ML estimates for materials that may not exist (not calculations):

Calculations on In0.6875Al0.0625Ga0.25As0.6875P0.3125/In0.8125Ga0.1875As0.5P0.5 on InP(001) with ML-HSE06+SOC (remark: this method failed a lab check) yield a conduction band offset (In₀.₈₁₂₅Ga₀.₁₈₇₅As₀.₅P₀.₅ relative to In₀.₆₈₇₅Al₀.₀₆₂₅Ga₀.₂₅As₀.₆₈₇₅P₀.₃₁₂₅) of -0.01 eV.